Values estimated by a neural network for real and hypothetical materials (not calculations)

[ML-r²SCAN+rVV10 with HSE06 band edges] HfSiS(001)/SrS2(100) (remark: this method failed a lab check): n-type barrier height = 1.93 eV
[ML-r²SCAN+rVV10 with HSE06 band edges] R-3c LaCuO3(01-12) on C2/c Ta2O5(110) (remark: this method failed a lab check): n-type barrier height = 2.84 eV
[ML-r²SCAN+rVV10 with HSE06 band edges] Ti2GaN(0001)/V2O5(001) (remark: this method failed a lab check): n-type barrier height = 0.25 eV
[ML-r²SCAN+rVV10 with HSE06 band edges] hexagonal La(0001)/Ge4As2Te7(0001) (remark: this method failed a lab check): n-type barrier height = 0.03 eV
[ML-r²SCAN+rVV10 with HSE06 band edges] P21/m HfTe3(001) on Im-3 IrP3(110) (remark: this method failed a lab check): n-type barrier height = 1.10 eV
[ML-r²SCAN+rVV10 with HSE06 band edges] MoP(10-11)/SiSe2(110) (remark: this method failed a lab check): n-type barrier height = 0.59 eV
[ML-r²SCAN+rVV10 with HSE06 band edges] Ir3Si(110)/BaCu2Se2(101) (remark: this method failed a lab check): n-type barrier height = 1.10 eV
[ML-r²SCAN+rVV10 with HSE06 band edges] Au(100)/olivine Mg2GeO4(101) (remark: this method failed a lab check): n-type barrier height = 2.83 eV
[ML-r²SCAN+rVV10 with HSE06 band edges] TaSi2(10-10)/Sr3Ti2O7(001) (remark: this method failed a lab check): n-type barrier height = 0.04 eV
[ML-r²SCAN+rVV10 with HSE06 band edges] I4/mcm Ta5Si3(101) on F-43m GaN(110) (remark: this method failed a lab check): n-type barrier height = 0.76 eV
[ML-r²SCAN+rVV10 with HSE06 band edges] TaSb2(001)/PbS(100) (remark: this method failed a lab check): n-type barrier height = -0.09 eV
[ML-r²SCAN+rVV10 with HSE06 band edges] Al(110)/LaN(100) (remark: this method failed a lab check): n-type barrier height = -0.56 eV